Estimates for ideal, clean interfaces

Formula; Functional; Remark; Result
hexagonal NiSb(10-11) covered by hexagonal Mg(0001); ML-estimated r²SCAN+rVV10; -; work of separation per unit area 2 J m-2
Mg(0001) in contact with NiGe(210); ML-estimated r²SCAN+rVV10; this method has passed no lab check, and failed one on pairs that react; interface separation energy 1.9 J m-2
hexagonal NbAu2(10-11) covered by rhombohedral NiS(02-21); ML-estimated r²SCAN+rVV10; -; work of separation per unit area 2.3 J m-2
Pm-3m YPt3(111) on R-3m PtCoO2(0001); ML-estimated r²SCAN+rVV10; -; work of separation per unit area 5 J m-2
cubic Si(110) covered by orthorhombic V2MoO8(010); ML-estimated r²SCAN+rVV10; -; work of separation per unit area 2.7 J m-2
tetragonal LaOF(001) covered by tetragonal TiSb2(110); ML-estimated r²SCAN+rVV10; this method failed a lab check: work of separation; work of separation per unit area 1.2 J m-2
P3121 IrGe4(10-11) on P63/mmc Sm(0001); ML-estimated r²SCAN+rVV10; -; work of separation per unit area 3 J m-2
Fm-3m Al(100) on F-43m ScNiBi(100); ML-estimated r²SCAN+rVV10; this method failed a lab check: work of separation; work of separation per unit area 2.3 J m-2
pyrite-type RuSe2(100) covered by rhombohedral LaCuO3(01-12); ML-estimated r²SCAN+rVV10; this method failed a lab check: work of separation; work of separation per unit area 1.3 J m-2
trigonal Pr2O3(0001) covered by hexagonal ZnO(0001)B; ML-estimated r²SCAN+rVV10; -; work of separation per unit area 1.9 J m-2
cubic Ca3BiN(100) covered by hexagonal Co(10-10); ML-estimated r²SCAN+rVV10; this method failed a lab check: work of separation; work of separation per unit area 1.8 J m-2
fcc Ni(111) covered by hexagonal HfB2(10-11); ML-estimated r²SCAN+rVV10; -; work of separation per unit area 4.4 J m-2
cubic SrTl(100) covered by tetragonal CuAu(001); ML-estimated r²SCAN+rVV10; -; work of separation per unit area 2.5 J m-2
cubic YZn(100) covered by tetragonal InBi(001); ML-estimated r²SCAN+rVV10; -; work of separation per unit area 1.9 J m-2
P21/m ZrTe3(001) on Pnma ZrPtGe(100); ML-estimated r²SCAN+rVV10; -; work of separation per unit area 2.2 J m-2
Bi(0001) in contact with Zr-terminated ZrB2(0001); ML-estimated r²SCAN+rVV10; this method has passed no lab check, and failed one on pairs that react; interface separation energy 1.7 J m-2
fcc Pt(111) covered by tetragonal FePt(001); ML-estimated r²SCAN+rVV10; -; work of separation per unit area 5.2 J m-2
Pd(001) in contact with Ta2B(101); ML-estimated r²SCAN+rVV10; this method has passed no lab check, and failed one on pairs that react; interface separation energy 4.9 J m-2
I-42m V3S(100) on Fm-3m KCl(110); ML-estimated r²SCAN+rVV10; this method failed a lab check: work of separation; work of separation per unit area 0.7 J m-2
Td-WTe2(001) covered by orthorhombic PdGe(111); ML-estimated r²SCAN+rVV10; -; work of separation per unit area 1.1 J m-2
orthorhombic YGe3(001) covered by hexagonal Co(10-10); ML-estimated r²SCAN+rVV10; -; work of separation per unit area 3.1 J m-2
bcc Li(111) covered by tetragonal CuAl2(110); ML-estimated r²SCAN+rVV10; -; work of separation per unit area 2 J m-2
Cmcm HfSi2(021) on F-43m AlP(110); ML-estimated r²SCAN+rVV10; this method failed a lab check: work of separation; work of separation per unit area 1.2 J m-2
orthorhombic FeB(110) covered by hexagonal MnBi(10-10); ML-estimated r²SCAN+rVV10; -; work of separation per unit area 2.4 J m-2
orthorhombic CoB(210) covered by hexagonal Hf(0001); ML-estimated r²SCAN+rVV10; -; work of separation per unit area 4.9 J m-2
trigonal AlPO4(0001) covered by delafossite PtCoO2(0001); ML-estimated r²SCAN+rVV10; this method failed a lab check: work of separation; work of separation per unit area 2.7 J m-2
AgMg(110) on TaN-ended Ta2N(11−21) (ε-Fe2N structure); ML-estimated r²SCAN+rVV10; this method has passed no lab check, and failed one on pairs that react; interface separation energy 2.3 J m-2
Pnma NiSi(011) on Pmmn Cu3Al(100); ML-estimated r²SCAN+rVV10; -; work of separation per unit area 2.8 J m-2
tetragonal CdSiAs2(110) covered by orthorhombic BaPdS2(110); ML-estimated r²SCAN+rVV10; -; work of separation per unit area 0.6 J m-2
cubic ZrN(100) covered by cubic Pd3Sn(100); ML-estimated r²SCAN+rVV10; -; work of separation per unit area 2.9 J m-2
cubic HfO2(111) covered by cubic LaCd(111); ML-estimated r²SCAN+rVV10; this method failed a lab check: work of separation; work of separation per unit area 1.2 J m-2
tetragonal BaSrTi2O6(110) [perovskite (100)] covered by cubic BaMoO3(100); ML-estimated r²SCAN+rVV10; this method failed a lab check: work of separation; work of separation per unit area 2.9 J m-2